ML-r2SCAN meta-GGA gives Al2InYO6 in #26 a largest thin-film piezoelectric coefficient e31,f of 0.65 C m⁻².
ML-r2SCAN+rVV10 shifted to the HSE06 gap predicts that OsRb2I5F in #107 has an estimated excess of the optical onset over the energy gap of 0.515 eV.